Task: estimate the ML-r2SCAN meta-GGA result for largely disordered AuW in contact with a-ZrO2, with 4.5 interfacial O atoms per nm² (remark: a learned potential made the glass).
Answer: W_sep (unrelaxed) 2.85 J m⁻²